Estimates for ideal, clean interfaces

ML-r2SCAN+rVV10 run on zirconium monosilicide (111) grown on palladium(111) finished: ideal work of separation = 4.12 J/m^2
ML-r2SCAN+rVV10 run on P63/mmc Hf(0001) on R-3m Ba3P2O8(0001) (remark: this method failed a lab check: work of separation) finished: ideal work of separation = 0.63 J/m^2
ML-r2SCAN+rVV10 run on F-43m InAs(100) on Ima2 Ba2In2O5(100) finished: ideal work of separation = 2.75 J/m^2
ML-r2SCAN+rVV10 run on Nb3B2(100) grown on strontium titanate (100) (remark: this method failed a lab check: work of separation) finished: ideal work of separation = 2.32 J/m^2
ML-r2SCAN+rVV10 run on cubic lanthanum(111) grown on scandium monogermanide (111) finished: ideal work of separation = 2 J/m^2
ML-r2SCAN+rVV10 run on barium zinc fluoride (010) grown on c-BN(110) finished: ideal work of separation = 0.47 J/m^2
ML-r2SCAN+rVV10 run on Fm-3m Co(100) on Pm-3n Mo3Si(100) finished: ideal work of separation = 4.9 J/m^2
ML-r2SCAN+rVV10 run on tungsten disilicide (110) grown on LaZn5(0001) finished: ideal work of separation = 3.17 J/m^2